Estimated by a model fitted to DFT

Calculations on tetragonal Hf2Si(101) on top of monoclinic Ti8Se3(001) with ML-estimated r2SCAN+rVV10 yield a work of separation of 2.93 J/m².